A fitted model's guesses (not calculations).

| Compound | Space group | System | Theory | Remark | Result |
|---|---|---|---|---|---|
| crystalline Ta3MoC4 in contact with amorphous Al2O3 | - | - | ML-r2SCAN | a learned potential made the glass | unrelaxed work of separation 1.29 J/m² |
| Ba4As2O(110)/Zr3GeO8(001) heterostructure | - | - | ML-r²SCAN+rVV10 with HSE06 band edges | - | valence offset (film less substrate) 4.66 eV |
| a-SiO2/a-HfO2 interface with BiO_x interlayer | - | - | ML-r2SCAN | a learned potential made the glass; this method failed a lab check; the HfO2 is largely crystalline | threshold shift -0.719 V |
| Mg13Sb5Ta3U | P1 | - | ML-r2SCAN | - | shear modulus 30.4 GPa |
| bilayer Ti5P2Te4 | - | - | ML-r²SCAN+rVV10 | this method failed a lab check | work of separation 0.379 J/m² |
| TiNbLi | Fmm2 | - | ML-r2SCAN | - | energy of formation 0.13 eV/atom |
| interface of InGaAs (In content 81.25%) with AlGaSb (Al content 75%) (substrate: GaSb(001)) | - | - | ML-HSE06 + spin-orbit coupling | this method failed a lab check | electron barrier from the first layer into the second 1.39 eV |
| YLa3Cu8Ge6As2 | P4/mmm | - | ML-r2SCAN | - | energy of formation -0.61 eV/atom |
| Al4BaO7 | C2/c | point defect O_i | ML-HSE06 | further charges may be stable | transition level above valence band (0/-1) 2.30 eV |
| Cd3MnS4 | P1 | (011) surface, from the bulk band edges | ML-r²SCAN+rVV10 | - | ionization energy 6.18 eV |
| Na3NdP2(11-20) | P-3m1 | - | an ML model of the study of adsorption in HSE06+D4 (starting from r²SCAN's structures) | - | adsorption energy of CO by HSE06+D4 -0.79 eV |
| amorphous TiTeTaNbOx (Ti:Te:Ta:Nb = 38:34:18:10) | - | - | ML-r2SCAN | a learned potential made the glass | static dielectric constant 24.0 |